Estimates, from a fitted model

Each compound, then its ML-estimated fundamental band gap [eV]
SnTe0.75Se0.25: 0.22
TmGaS3: 2.86
Li₀.₁Na₀.₉Ge₂N₃: 3.47
Rb₂SiNb₂S₁₁: 2.01
Tb4Zr(SeO)4: 1.20
SbAsPbSe₄: 1.02
LaAlSe₂Si₂O₅: 3.94
BaCaCdAs₂: 1.19
AgInO₀.₁Se₁.₉: 1.28
K₀.₇₅Li₀.₂₅NdW₂O₈: 4.25
AlAg(WO₄)₂: 3.16
triclinic TlInOs₃O₈ (#2): 0.23
CsEuH₃: 2.18
MgAs2: 1.58
Sr₉B₂C₄Cl₈: 1.81
K₁₃Nd₃Pt₂Br₃₀: 2.07
Al₀.₅In₀.₅Sb: 1.09
orthorhombic Pb₀.₉₆Ba₀.₀₄CO₃ (#62): 4.40
cubic Li₄Si₂₃ (#223): 0.82
Ba₃TiSe₇: 1.17
Rb₀.₄₉Cs₀.₅₁SnI₃: 1.42
P2Pd0.8Ni0.2: 0.50
Rb₂OsI₆: 1.22
Rb₂Pd(ICl₂)₂: 1.57